Values estimated by a neural network for real and hypothetical materials.

crystal & method & remark & result \\
\hline
Mg₀.₀₆₂₅Cd₀.₉₃₇₅Se/InAs interface, (001) orientation, at the in-plane lattice constant of MgSe & ML-HSE06 + SOC & this method failed a lab check & valence band offset Ev(Cd₀.₉₃₇₅Mg₀.₀₆₂₅Se) − Ev(InAs) -0.90 eV \\
GaAs/In₀.₃₁₂₅Al₀.₆₈₇₅As₀.₆₈₇₅P₀.₃₁₂₅ interface, (001) orientation, at the in-plane lattice constant of GaAs & ML-HSE06 + SOC & this method failed a lab check & valence band offset Ev(GaAs) − Ev(In₀.₃₁₂₅Al₀.₆₈₇₅As₀.₆₈₇₅P₀.₃₁₂₅) 0.42 eV \\
InP₀.₅As₀.₅/Ga₀.₃₇₅In₀.₆₂₅P interface, (001) orientation, at the in-plane lattice constant of Al₀.₆₂₅Ga₀.₃₇₅As & ML-HSE06 + SOC & this method failed a lab check & valence band offset Ev(InAs₀.₅P₀.₅) − Ev(In₀.₆₂₅Ga₀.₃₇₅P) 0.49 eV \\
In0.5Ga0.5As0.5P0.5/In0.1875Al0.5Ga0.3125As0.25Sb0.75 on GaAs(110) & ML-HSE06 + SOC & this method failed a lab check & valence band offset Ev(In₀.₅Ga₀.₅As₀.₅P₀.₅) − Ev(In₀.₁₈₇₅Al₀.₅Ga₀.₃₁₂₅As₀.₂₅Sb₀.₇₅) -0.90 eV \\